Estimated by a model fitted to DFT

bixbyite In2O3, C on In's site next to interstitial N by surrogate HSE06 -> defect-pair binding energy for C_In(+1) + N_i(+2) → C_In–N_i(+3) 1.52 eV